Estimated by a model fitted to DFT

Crystal; Theory; Remark; Work of separation [J/m2]
Pnma BeAl2O4(100)/Ima2 Sr2In2O5(100) interface; surrogate r2SCAN+rVV10; -; 2.13
Fm-3m Ag(100)/I4/mmm SrGa4(112) interface; surrogate r2SCAN+rVV10; -; 1.6
P63/mmc RhTe(10-10) on P63/mmc MoSe2(0001); surrogate r2SCAN+rVV10; this method failed a lab check: work of separation; 0.31
Fm-3m Ca(111) on Fm-3m KBr(100); surrogate r2SCAN+rVV10; this method failed a lab check: work of separation; 0.21
P4/mmm CuAu(110)/Pmn21 WTe2(001) interface; surrogate r2SCAN+rVV10; -; 0.96
P63/mmc Mg(10-10)/Pm-3n Mo3Ge(111) interface; surrogate r2SCAN+rVV10; -; 2.63
Be(0001) on TiB(101) (FeB structure); surrogate r2SCAN+rVV10; this method has passed no lab check, and failed one on pairs that react; 3.23
Cmcm BaPd(010)/Pm-3m Sr3BiN(110) interface; surrogate r2SCAN+rVV10; this method failed a lab check: work of separation; 0.65
R-3m Bi(0001) on Fm-3m Pt(100); surrogate r2SCAN+rVV10; -; 2.54
Im-3m W(100) on Im-3m Fe(100); surrogate r2SCAN+rVV10; -; 4.63
R-3c LaAlO3(01-12)/P4/nmm BiOF(001) interface; surrogate r2SCAN+rVV10; -; 0.81
P4/mmm BaNb4O6(100)/Pm-3m YbHg(100) interface; surrogate r2SCAN+rVV10; -; 2.06
P-3m1 PtTe2(0001) on Pmmn Cu3Sn(100); surrogate r2SCAN+rVV10; -; 0.9
Im-3m Nb(111)/P63/mmc SrIn2P2(0001) interface; surrogate r2SCAN+rVV10; this method failed a lab check: work of separation; 2.91
R-3m TlBiTe2(10-14)/P42/mnm MgSb2O6(100) interface; surrogate r2SCAN+rVV10; -; 0.86
Fd-3m Ge(100)/Pm-3m BaSnO3(110) interface; surrogate r2SCAN+rVV10; -; 1.59
P-31c Ti3O(10-11)/Fm-3m Co(111) interface; surrogate r2SCAN+rVV10; -; 4.09
Fm-3m Co2MnGa(110) on Pnma CaTiO3(001); surrogate r2SCAN+rVV10; this method failed a lab check: work of separation; 1.69
Im-3m Nb(110)/R-3 NaBiO3(0001) interface; surrogate r2SCAN+rVV10; this method failed a lab check: work of separation; 6.77
I4/mmm Cs2HgO2(001)/Fm-3m BaO(100) interface; surrogate r2SCAN+rVV10; -; 0.25
I-42d AgInTe2(110)/P42/mnm ZnF2(100) interface; surrogate r2SCAN+rVV10; -; 0.48
Im-3m Mo(110) on F-43m CdTe(100); surrogate r2SCAN+rVV10; this method failed a lab check: work of separation; 1.92
Pmmn Cu3Ge(100)/P42/mnm SnO2(100) interface; surrogate r2SCAN+rVV10; this method failed a lab check: work of separation; 1
Pm-3m AuZn(110)/Fd-3m LaMg2(110) interface; surrogate r2SCAN+rVV10; -; 2.6